Surrogate-model predictions

crystal; functional; remark; result
In (110)/NaLuS2 (10-14) junction; ML-estimated r²SCAN+rVV10; this method failed a lab check: work of separation; ideal work of separation (W_sep) 0.46 J/m^2
Pm-3m RuAl(110) on P-3m1 Ba3MgNb2O9(01-11); ML-estimated r²SCAN+rVV10; this method failed a lab check: work of separation; ideal work of separation (W_sep) 1.64 J/m^2
C2/m Zn2V2O7(110) on P-3m1 Sm2O2S(0001); ML-estimated r²SCAN+rVV10; -; ideal work of separation (W_sep) 1.24 J/m^2
V8N (100)/AgLaOS (001) junction; ML-estimated r²SCAN+rVV10; this method failed a lab check: work of separation; ideal work of separation (W_sep) 2.85 J/m^2
Cu2S (100)/InS (010) junction; ML-estimated r²SCAN+rVV10; -; ideal work of separation (W_sep) 0.62 J/m^2
Pm-3m FeCo(110) on Fm-3m SrF2(111); ML-estimated r²SCAN+rVV10; this method failed a lab check: work of separation; ideal work of separation (W_sep) 0.56 J/m^2
YB6 (110)/LuPd (110) junction; ML-estimated r²SCAN+rVV10; -; ideal work of separation (W_sep) 2.82 J/m^2
WB (001)/Ta4N5 (001) junction; ML-estimated r²SCAN+rVV10; -; ideal work of separation (W_sep) 3.35 J/m^2
Ti3InN (100)/rhombohedral InSe (0001) junction; ML-estimated r²SCAN+rVV10; this method failed a lab check: work of separation; ideal work of separation (W_sep) 1.8 J/m^2
CoSn (0001)/BaMg2As2 (0001) junction; ML-estimated r²SCAN+rVV10; this method failed a lab check: work of separation; ideal work of separation (W_sep) 1.48 J/m^2
WC (10-10)/Cu2CdSnTe4 (103) junction; ML-estimated r²SCAN+rVV10; this method failed a lab check: work of separation; ideal work of separation (W_sep) 1.23 J/m^2
matlockite-type BiOCl (001) covered by Sr (111); ML-estimated r²SCAN+rVV10; this method failed a lab check: a work of adhesion's change between two substrates; separation work 0.84 J/m^2
Pm-3n W(111) on R-3m Sb2Te2Se(0001); ML-estimated r²SCAN+rVV10; this method failed a lab check: work of separation; ideal work of separation (W_sep) 3.08 J/m^2
Fd-3m LaRu2(100) on Fm-3m Pb(100); ML-estimated r²SCAN+rVV10; -; ideal work of separation (W_sep) 1.95 J/m^2
LiCoO2 (10-14)/NaLuS2 (0001) junction; ML-estimated r²SCAN+rVV10; -; ideal work of separation (W_sep) 0.46 J/m^2
NbAs (001)/CrI3 (0001) junction; ML-estimated r²SCAN+rVV10; this method failed a lab check: work of separation; ideal work of separation (W_sep) 1.57 J/m^2
Cu3Sn (100)/LaRh2 (111) junction; ML-estimated r²SCAN+rVV10; -; ideal work of separation (W_sep) 2.59 J/m^2
P-3m1 Ni2In3(10-10) on P4/mbm Mo3B2(110); ML-estimated r²SCAN+rVV10; -; ideal work of separation (W_sep) 3.67 J/m^2
Pt2B (0001)/CuGaS2 (110) junction; ML-estimated r²SCAN+rVV10; this method failed a lab check: work of separation; ideal work of separation (W_sep) 1.58 J/m^2
Pd4S (100)/TbHg (110) junction; ML-estimated r²SCAN+rVV10; -; ideal work of separation (W_sep) 3.46 J/m^2
IrGe (001)/PbS (111) junction; ML-estimated r²SCAN+rVV10; this method failed a lab check: work of separation; ideal work of separation (W_sep) 0.86 J/m^2
NiSb (10-11)/Zr3Te (101) junction; ML-estimated r²SCAN+rVV10; -; ideal work of separation (W_sep) 3.02 J/m^2
fluorite-type PbF2 (111) covered by Au (001); ML-estimated r²SCAN+rVV10; this method failed a lab check: a work of adhesion's change between two substrates; separation work 0.61 J/m^2
Pb (110)/LiPb (11-20) junction; ML-estimated r²SCAN+rVV10; -; ideal work of separation (W_sep) 0.93 J/m^2